Estimates, from a fitted model

# ML-estimated mean atomic volume [Å³]; ML-estimated bulk modulus [GPa]
CeAsSe0.98S0.02, 24.5 77
H9PtN7Cl2, 10.53 16.4
LaAsS2I2, 31.3 21.7
Tm(In2Co)3 [Pmmn], 18.98 98
Ba11I2H4F4, 29.6 25.8
NaZn3H12N2 [Cmcm], 10.67 16.7
Sm6O43Co4, 14.94 48.4
NH5FeV3O10, 10.82 58
Cu5C2Pt5, 12.61 199
K0.9Na0.1CoF3, 13.47 77
Li2CuGe2O6, 11.36 73
HPO3, 11.27 23.9
Rb2YbF5 [Pnma], 18.92 33.7
KFePO4, 13.82 55
KAgCl4, 27.2 15.8
NaNiO8Rb5Si2, 17.29 47.6
Sn0.3Pt0.7Se2, 22.0 46.6
CsErMo2O8, 17.52 40.3
ZnB4H12S2N2, 10.63 14.5
Ag2ZnCoF7, 13.09 68
Na8Be5In6O18, 11.62 98
HScMo3O8, 10.80 161
CaFeOF, 13.03 91
CuH9C3SClO, 10.46 15.2